{"compound": "melt-quenched amorphous SiMgBOxNy (Si:Mg:B = 44:41:15, O:N = 75:25)", "method": "ML-r2SCAN with HSE06's shift", "remark": "a learned potential made the glass; this method failed a lab check", "predicted optical gap E_opt from Tauc extrapolation [eV]": 5.37}
{"compound": "CaBi2SnO6", "space_group": "R3", "method": "ML-DFT-r2SCAN", "static k value": 30.8}